# Surrogate-model predictions for materials that may not exist (not simulated directly)

When Mo4O16Rb4Th in C2/c is calculated with ML-r2SCAN, the static dielectric constant is 9.